ML-r²SCAN predicts that tetragonal Hf₈FeS₃ in P4/mmm has a volume-normalized absorption cross section of a small nanosphere in water (400–700 nm) of 14.7 μm²/μm³.

ML-r2SCAN with HSE06 band edges predicts that F-site S (S_F) in tetragonal SrMgSbF in P4/nmm (in the growth limit that most favours this defect) (remark: further charges may be stable) has a defect formation energy of the 0 charge state for EF at the valence band edge of 2.45 eV.

ML-r²SCAN predicts that tetragonal Ga₄PdPtO₂ in P4/mmm has an interband imaginary permittivity ε″ at 3 eV of 9.3.

ML-r²SCAN predicts that orthorhombic Cs₂Li₃Al₄₂Co₄Ni₆ in Cmc2₁ has a g(EF) of 0.251 per eV per atom.

ML-r²SCAN predicts that orthorhombic Mg₃₂Zr₂Rh₁₃Au₆ in Cmmm has a mean sound velocity vm of 2.67 km s⁻¹.

ML-r2SCAN+U predicts that FeSe3O8 in R-3c has an estimated volume deformation potential of the band gap aV of 0.07 eV.

ML-r2SCAN+rVV10 gives the Pt(001)–Al-ended V₂AlC(0001) (211 MAX structure) interface (remark: this method failed a lab check) a Young's contact angle of 3 deg.

ML-r2SCAN+rVV10 shifted to the HSE06 gap gives monoclinic Ge₄H₇N₃O₅Se in Cc an Abbe's number of 32.5.